Estimates, from a fitted model

Columns: ML-estimated energy gap [electronvolts]; ML-estimated atomic volume [Å³]
K2VAgS3.9Se0.1: 1.81 26.2
Li3NdAs2: 0.89 18.38
BaZn5Si3As8: 1.14 22.1
Nd4Fe(GdSe5)2: 0.90 24.4
GdIn2.9Ga0.1S6: 1.34 21.9
EuMg1.95Mn0.05Bi2 (P-3m1, No. 164): 0.25 31.1
P0.97Ga0.03: 1.20 21.5
Ca3SbBr3 (Pm-3m): 2.83 31.9
CuPS2.98Te0.02: 2.17 21.1
Cs3Nd3In2S9: 3.06 29.5
Y2Se2S: 2.38 25.8
Lu0.4Er0.6VO4: 3.65 13.06
KLaTi0.8Hf0.2O4: 4.07 14.57
SAg3TiSe4: 1.22 24.2
Dy12Zn3Te6As14: 0.72 23.8
Sn4.25Ge0.75Te7 (P-3m1): 0.24 31.1
LiInCl4: 5.24 24.8
Nd2HfS4.96Se0.04: 1.60 21.0
BaGaLuS4: 3.30 24.8
Mg0.93Ni0.05Zn1.972Ga0.048O3: 3.77 11.81
Ca4Ti4S3N6: 1.64 15.14
Cu1.98Ag0.02ZnSiSe4: 2.25 21.3
AsSCl: 2.69 24.9
AgCu3Ti0.9Zr0.1S4: 1.63 18.59
AgInK1.8Mo3O12Rb0.2 (P2_1, No. 4): 2.90 16.67
SbI2F6 (C2/m, No. 12): 2.33 21.1
Ag2Na4Be2O5: 2.74 13.62
SPd(IO4)2: 2.07 15.62
Sr0.53La1.47FeSbO6: 1.86 13.19
Cs2P2Se6Ti: 1.15 30.5
CoI3O9: 3.08 14.57
Rb2NaFeBr6: 1.70 31.5